Rough figures, taken from calculations and perturbed at random

formula & space group & case & theory & remark & result \\
\hline
monoclinic ZrO2 & P21/c & complex of substitutional Al on the Zr sublattice and a N atom occupying an O site & approximate HSE06 & the host may rearrange around Al_Zr–N_O(0) & 0/-2 level, VBM-referenced 2.49 eV \\
α-Al2O3 & - & single O vacancy and the C-on-O substitution on neighbouring sites & approximate HSE06 & - & binding energy associated with C_O(0) + v_O(+1) → C_O–v_O(+1) 1.71 eV \\